Neural-network predictions (not calculations)

When a neutral Zr vacancy in Al3Ir2RhZr3 in P-62m (Zr-rich) is calculated with ML-DFT (r2SCAN), the formation enthalpy is 3.7 eV.
When a neutral B vacancy in Ta2YB in P6222 (B-rich) is calculated with ML-DFT (r2SCAN), the formation enthalpy is 2.5 eV.
We ran ML-DFT (r2SCAN) on a neutral Ba vacancy in Ga3ZnBa3 in C2/m (Ba-rich) and found that its formation enthalpy is 1.8 eV.
When a neutral Nb vacancy in Sn3Nb4Ti4 in I4/mmm (Nb-rich) is calculated with ML-DFT (r2SCAN), the formation enthalpy is 1.7 eV.
We ran ML-DFT (r2SCAN) on a neutral Co vacancy in NbCo2O in P21/c (Co-rich) and found that its formation enthalpy is 0.6 eV.
We ran ML-DFT (r2SCAN) on a neutral In vacancy in InGeO3 in P-31m (In-rich) and found that its formation enthalpy is 8.9 eV.
When a neutral C vacancy in Au3LaC3 in C2/m (C-rich) is calculated with ML-DFT (r2SCAN), the formation enthalpy is 1.2 eV.
We ran ML-DFT (r2SCAN) on a neutral Te vacancy in Zr5Te4 in I4/m (Te-rich) and found that its formation enthalpy is 3.9 eV.
When a neutral Sr vacancy in SrP3 in R-3m (Sr-rich) is calculated with ML-DFT (r2SCAN), the formation enthalpy is 3.9 eV.
We ran ML-DFT (r2SCAN) on a neutral In vacancy in InPdEr in P-62m (In-rich) and found that its formation enthalpy is 2.0 eV.
When a neutral Ga vacancy in GaBe2AgS4 in Pmn21 (Ga-rich) is calculated with ML-DFT (r2SCAN), the formation enthalpy is 4.9 eV.
We ran ML-DFT (r2SCAN) on a neutral N vacancy in Y2N in P-3m1 (N-rich) and found that its formation enthalpy is 4.3 eV.
We ran ML-DFT (r2SCAN) on a neutral S vacancy in Sc2SeS2 in Fddd (S-rich) and found that its formation enthalpy is 4.0 eV.
We ran ML-r2SCAN+rVV10 on a neutral Cd vacancy in CdSrGe2P4 in I-4 (Cd-rich) and found that its formation enthalpy is 1.8 eV.
When a neutral Se vacancy in ordered GeTe0.75Se0.25 in Pm (Se-rich) is calculated with ML-r2SCAN+rVV10, the formation enthalpy is 2.2 eV.
When a neutral Ge vacancy in Sc2Ge2Te5 in R3m (Ge-rich) is calculated with ML-r2SCAN+rVV10, the formation enthalpy is 0.3 eV.
We ran ML-DFT (r2SCAN) on a neutral Rh vacancy in NbRh3 in Pm-3m (Rh-rich) and found that its formation enthalpy is 2.9 eV.
We ran ML-DFT (r2SCAN) on a neutral Ta vacancy in Ta11Ir4 in P42/mnm (Ta-rich) and found that its formation enthalpy is 2.7 eV.
When a neutral Ni vacancy in Rh9PtNi19Mg24 in P-4m2 (Ni-rich) is calculated with ML-DFT (PBEsol), the formation enthalpy is 0.2 eV.
We ran ML-DFT (r2SCAN) on a neutral Se vacancy in Li3MgSe4 in I-42m (Se-rich) and found that its formation enthalpy is 0.3 eV.
We ran ML-DFT (r2SCAN) on a neutral S vacancy in Li3S in Cmcm (S-rich) and found that its formation enthalpy is 5.1 eV.
When a neutral Ni vacancy in NiScAs in Pnma (Ni-rich) is calculated with ML-DFT (r2SCAN), the formation enthalpy is 0.5 eV.
We ran ML-DFT-LDA on a neutral Rh vacancy in Rh2V in I4/mmm (Rh-rich) and found that its formation enthalpy is 2.4 eV.
We ran ML-DFT (r2SCAN) on a neutral As vacancy in AlIn2GaAs4 in Cmc21 (As-rich) and found that its formation enthalpy is 3.0 eV.
When a neutral O vacancy in N20H20F6O4PS12 in P-1 (O-rich) is calculated with ML-r2SCAN+rVV10, the formation enthalpy is 1.6 eV.
When a neutral Ti vacancy in Ti6Y6LaLiO23 in Fd-3m (Ti-rich) is calculated with ML-DFT (r2SCAN), the formation enthalpy is 14.1 eV.
When a neutral O vacancy in ZrW2O8 (zirconium tungstate) in P-3m1 (O-rich) is calculated with ML-r2SCAN+rVV10, the formation enthalpy is 5.1 eV.
When a neutral Ag vacancy in Li2Ag8Sn5Mg5S20 in C2 (Ag-rich) is calculated with ML-r2SCAN+rVV10, the formation enthalpy is 1.1 eV.
We ran ML-DFT (r2SCAN) on a neutral O vacancy in CaNb2O6 (calcium metaniobate) in Pbcn (O-rich) and found that its formation enthalpy is 5.9 eV.
When a neutral B vacancy in CuY2B8O16 in P21/c (B-rich) is calculated with ML-DFT (r2SCAN), the formation enthalpy is 9.2 eV.
When a neutral Si vacancy in S6Cu2Si in P21/c (Si-rich) is calculated with ML-DFT (r2SCAN), the formation enthalpy is 3.5 eV.
We ran ML-DFT (r2SCAN) on a neutral Nb vacancy in Co2RuNb in Pnma (Nb-rich) and found that its formation enthalpy is 3.3 eV.